La3YSi2O10 [R3m, No. 160], Zr substitutional on La (ZrLa) by ML-r²SCAN with HSE06 band edges (remark: further charges may be stable) => (+/0) level relative to the valence band maximum 5.2 eV
As3Si13 [P1, No. 1], As vacancy (VAs) by ML-HSE (remark: further charges may be stable) => (+/0) level relative to the valence band maximum 0.3 eV
Sr3AlSb2P [Cmce, No. 64], Si substitutional on Al (SiAl) by ML-r²SCAN+rVV10 with HSE06 band edges (remark: further charges may be stable) => (+/0) level relative to the valence band maximum 1.1 eV
KLiMoO4 [Cc, No. 9], H in an interstitial position (H_i) by ML-r²SCAN with HSE06 band edges (remark: further charges may be stable) => (+/0) level relative to the valence band maximum 4.1 eV
Ca3AlP3 [Pnma, No. 62], P vacancy (VP) by ML-r²SCAN with HSE06 band edges (remark: further charges may be stable) => (+/0) level relative to the valence band maximum 1.5 eV
Ge2N2O [Cmc2_1, No. 36], N antisite on the O site (NO) by ML-PBE0 (remark: further charges may be stable) => (+/0) level relative to the valence band maximum 0.7 eV
Ba2Y(CO3)2F3 [Pbcn, No. 60], Ta substitutional on Y (TaY) by ML-r²SCAN with HSE06 band edges (remark: further charges may be stable) => (+/0) level relative to the valence band maximum 4.9 eV
ordered CaSe0.2S0.8 [C2/m, No. 12], O substitutional on Se (OSe) by ML-HSE (remark: further charges may be stable) => (+/0) level relative to the valence band maximum 0.0 eV